Crystal, Space group, Method, Reflectance at 650 nm [%]
tetragonal Al2NbMn9, P4/mmm, ML-r²SCAN, 55.2